Learned estimates of DFT results for materials that may not exist (not first-principles results).

ML-r2SCAN+rVV10 predicts that 1L MoSSe (S side down) in contact with Al (100) has a unrelaxed work of separation of 0.49 J/m².